Machine-learning estimates, not calculations

wurtzite gallium mononitride, migration of the Mn interstitial, q=+1 by ML-estimated HSE06 -> migration barrier 1.27 eV
SiC in P63mc, S migration by the vacancy mechanism, 4H, on C's site, paired with a vacancy of C, charge +1 by ML-predicted r²SCAN -> migration barrier 4.37 eV